Surrogate-model predictions

Crystal, Space group, System, Method, Remark, Transition level above valence band (+4/+3) [eV]
HfZrO4, Pc, "N_i interstitial beside a Ti_Zr substitution, an ordered alloy", estimated HSE06, shallow levels aren't counted, 0.58